# Learned estimates of DFT results

Task: estimate the ML-r²SCAN with HSE06 band edges result for the point defect Mn_{Ga} in GaZnTeP [Cc] (remark: further charges may be stable).
Answer: transition level above valence band (0/-1) 0.31 eV